Surrogate-model predictions

[ML-estimated r2SCAN+rVV10] hexagonal Sc5Ge3 (10-10) on top of cubic TbAs (100): W_sep = 1.9 J m⁻²
[ML-estimated r2SCAN+rVV10] cubic MgAu (100) on top of tetragonal SrHBr (001) (remark: this method failed a lab check: work of separation): W_sep = 0.3 J m⁻²